1. LaP₃O₉·3H₂O [P-6]: ML-r2SCAN meta-GGA K_0 44.1 GPa
2. Ti2Mn3Ga [P63/mmc]: ML-r2SCAN meta-GGA K_0 92 GPa